Surrogate-model predictions

1. corundum Al2O3 [R-3c], diffusion of interstitial Re, q = +3: ML-DFT-HSE06 migration barrier 4.1 eV
2. orthorhombic HfO2 [Pca2_1], nearest-neighbor N_O–V_O pair: ML-estimated DFT-HSE06 (remark: shallow levels aren't counted) (−1/−3) level relative to the valence band maximum 5.55 eV